Properties predicted by machine learning for real and hypothetical materials (not first-principles results):

Calculations on a (010) slab of LaAl3C3 [No. 61] with ML-DFT (r2SCAN) yield a surface energy γ of 1.55 J m-2. With ML-DFT (r2SCAN), we obtain for a (100) slab of InSb (indium antimonide) [No. 216] a surface energy γ of 0.57 J m-2.